Learned estimates of DFT results for possibly hypothetical materials (not calculations):

Crystal, Symmetry, Method, E_f [eV atom⁻¹]
KNaHfCl6, "P312, no. 149", ML-r2SCAN+rVV10, -2.23
Ba4Ge3O10, P4/ncc, ML-r2SCANh, -2.56